Machine-learning estimates, not calculations

Crystal, Case, Method, Remark, Result
m-HfO2, (Br(O) + Lu(Hf)) complex, estimated HSE, shallow levels aren't counted, transition level above valence band (+2/0) 1.08 eV
3C-SiC, "vacancy-assisted diffusion of substitutional Na on Si sites, singly positive", ML-estimated HSE, -, migration barrier 5.27 eV